Provenance: each value below was estimated by a machine-learned model emulating the named method, and none was calculated or measured. Some random noise has been added.

Within ML-DFT-r2SCAN, the dopant segregation energy (positive if the dopant prefers the semiconductor interior to every interface site) for the C-on-Ge substitution sitting between the LaZn5 film and the Ge(100) surface (remark: an idealized interface) comes to about -0.57 eV.
The ML-DFT-HSE06 value of the binding energy of the complex (isolated defects minus complex) for neutral defects for interstitial H next to interstitial Mo in diamond cubic Si (Fd-3m) is about 1.50 eV.
Estimated impurity-modified work of separation for the Mo(110)-on-SiO2(100) (rutile structure) interface carrying 9.0 atoms of N per square nanometre (remark: not checked against measurements) (ML-DFT-r2SCAN): 0.4 J/m2.
This section concerns interstitial B next to interstitial vanadium in InGaZnO4 (P2/m, an ordered alloy), whose Eb (positive means attraction) for neutral defects in ML-DFT-HSE06 is about -0.5 eV.
Estimated relaxed separation energy per unit area for Ni(111) on Ti-ended Ti3AlC2(0001) (312 MAX structure) with N at a dose of 6.2e14 cm^-2 trapped beneath the film (remark: not checked against measurements) (ML-DFT-r2SCAN): 3.4 J/m2.
Turning to the Cr/Si(100) heterointerface hosting an interstitial vanadium atom (remark: an idealized interface), the ML-DFT-r2SCAN dopant segregation energy amounts to -2.79 eV.
The interfacial segregation energy obtained with ML-DFT-r2SCAN for the Se_Si substitutional defect at the plane of contact between NbPt2 (relaxed from COD 1523673) and Si(111) (remark: an idealized interface) is -1.9 eV.
